Estimated by a model fitted to DFT

{"compound": "m-HfO2", "system": "(Cr_i + N_i) complex", "method": "ML-HSE06", "remark": "shallow levels aren't counted", "(+3/+2) CTL above the VBM [eV]": 1.8}